{"compound": "Cs6K2ThTi4O14", "space_group": "Pna21", "method": "ML-r²SCAN", "remark": "without LO-TO splitting", "highest phonon wavenumber at q = 0 (without LO–TO splitting) [cm⁻¹]": 869}
{"compound": "tetragonal TiAl6GaSi6", "space_group": "I-4m2, no. 119", "method": "ML-r²SCAN", "intraband plasma frequency [eV]": 3.34}
{"compound": "tetragonal Pd4Ag3Hg", "space_group": "P4/mmm, no. 123", "method": "ML-r²SCAN", "intraband plasma frequency [eV]": 5.77}
{"compound": "rhombohedral elemental bismuth (Bi)", "space_group": "R-3m, no. 166", "system": "dilute solid solution of nickel", "method": "ML-r2SCAN+rVV10", "solution energy relative to the elemental solute [eV]": 1.80}
{"compound": "MgTiO3 (10−14) covered by Ga (010)", "method": "ML-r2SCAN+rVV10 with HSE06 band edges", "Schottky barrier height for electrons [eV]": 1.05}
{"compound": "Y2Si2O7 (110) covered by Zn (0001)", "method": "ML-r2SCAN+rVV10", "remark": "this method failed a lab check", "interfacial work of separation [J/m²]": 0.63}
{"compound": "CaFe6Ru2", "space_group": "P4/mmm", "system": "(100) surface", "method": "an ML model of the study of adsorption in HSE06 (starting from r2SCAN's structures)", "adsorption energy E_ads of HCOO calculated with the HSE06 hybrid functional [eV]": -3.07}
{"compound": "Bi24O33(AsO4)2", "space_group": "P222", "method": "ML-r²SCAN", "optical dielectric constant": 5.56}
{"compound": "CeIr2Zn20", "space_group": "Fd-3m", "system": "(110) surface", "method": "ML-r²SCAN", "work function φ [eV]": 4.07}
{"compound": "melt-quenched amorphous Ca0.51Si0.26Se0.23", "method": "ML-r2SCAN+rVV10", "remark": "a learned potential made the glass", "Young's modulus E [GPa]": 42.0}
{"compound": "monoclinic CaSn(AsO4)2", "space_group": "C2/m, no. 12", "system": "(11-2) face, from the bulk band edges", "method": "ML-r²SCAN", "ionization energy [eV]": 8.08}
{"compound": "melt-quenched amorphous Te0.71As0.2Se0.09", "method": "ML-r2SCAN+D3", "remark": "a learned potential made the glass", "energy of formation [eV/atom]": 0.11}
{"compound": "P-3m1 SrMg2Sb2(0001) on R-3c Al2O3(0001), fit 2", "method": "ML-r2SCAN+rVV10 with HSE06 band edges", "valence band discontinuity ΔEv (positive if higher in SrMg2Sb2) [eV]": 4.40}
{"compound": "Bi2TeO5 (100) grown on LaOBr (001)", "method": "ML-r2SCAN+rVV10 with HSE06 band edges", "valence band discontinuity ΔEv (positive if higher in Bi2TeO5) [eV]": 1.57}
{"compound": "CdS0.25Se0.4375Te0.3125/AlAs on InP(110)", "method": "ML-HSE06+SOC", "remark": "this method failed a lab check", "valence band discontinuity ΔEv (positive if higher in CdS0.25Se0.4375Te0.3125) [eV]": -0.03}
{"compound": "orthorhombic Ti2RuO5", "space_group": "Pmmm, no. 47", "method": "ML-r2SCAN+U+rVV10", "shear modulus [GPa]": 88}